{"compound": "hexagonal Re (0001) on trigonal MgO2H2 (0001)", "method": "ML-r2SCAN+rVV10", "remark": "this method failed a lab check", "work of interfacial separation [J/m2]": 0.5}
{"compound": "glassy S52Ge41Te7", "method": "ML-hybrid DFT (HSE06)", "remark": "a learned potential made the glass", "estimated band gap excluding tail states [eV]": 2.3}
{"compound": "Ag1 O5 Ti1 V1", "space_group": "#139", "system": "at a temperature of 300 K", "method": "ML-DFT (r2SCAN)", "κ_lat without phonon-isotope scattering [W/m·K]": 1.8}
{"compound": "Cr1 Mg1 Nd3 S7", "space_group": "#164", "method": "ML-hybrid DFT (HSE06)", "ε∞": 6.8}
{"compound": "Ba1 Ca1 Sn1", "space_group": "#62", "system": "V_Ba⁰ center, at the Ba-rich extreme", "method": "ML-r2SCAN+rVV10", "formation energy [eV]": 2.8}
{"compound": "amorphous La51Al28Y21 oxynitride with 32% N", "method": "ML-r2SCAN with HSE06's shift", "remark": "a learned potential made the glass; this method failed a lab check", "estimated band gap energy by the Tauc method [eV]": 3.3}
{"compound": "Ge3Si", "space_group": "P-4m2", "system": "Ge migration by the vacancy mechanism, path: the easiest", "method": "ML-r2SCAN on a learned potential's paths", "barrier height for migration [eV]": 0.4}
{"compound": "NaAgAu2F8", "space_group": "I4/mcm", "method": "ML-DFT (r2SCAN)", "electron effective mass [m₀]": 2.6}
{"compound": "Cu1 Mg4 Rh1", "space_group": "#97", "method": "ML-DFT (PBEsol)", "resistivity ρ at 300 K [μΩ·cm]": 13}
{"compound": "Na1 Pd2 Sn2 (211)", "space_group": "#127", "method": "ML-DFT (r2SCAN)", "r2SCAN-calculated adsorption energy E_ads for OH [eV]": -0.6}
{"compound": "bilayer SnBi2Te4", "method": "ML-r2SCAN+rVV10", "remark": "this method failed a lab check", "interlayer separation energy [J/m2]": 0.31}
{"compound": "SeF4", "space_group": "Fdd2", "system": "(100) surface", "method": "ML-r2SCAN+rVV10", "surface formation energy [J/m2]": 0.2}